Estimated by a model fitted to DFT

1. Cu3Au(111) bonded to LiGaO2(010): estimated r2SCAN+rVV10 (remark: this method failed a lab check: a work of adhesion's change between two substrates) ideal work of separation 1.07 J/m²
2. β-Mo2N(100) on cubic ScAl3(100): estimated r2SCAN+rVV10 ideal work of separation 3.82 J/m²